compound & theory & remark & result \\
\hline
a-C$_{7}$H$_{23}$Zr$_{70}$ (ρ = 2.357 g/cm³) & ML-r2SCAN+rVV10 & a learned potential made the glass & Young's modulus 97 GPa \\
Ir$_{3}$Ba gate electrode on SiO$_{2}$ & ML-r2SCAN & a learned potential made the glass & unrelaxed work of separation 1.35 J/m² \\